A fitted model's guesses for known or invented materials:

| formula | theory | remark | n-type Schottky barrier [eV] |
|---|---|---|---|
| AlSb(100) [F4̄3m] contacted by ZrS(001) [P4/nmm] | ML-r2SCAN+rVV10 with HSE06 band edges | this method failed a lab check | 1.04 |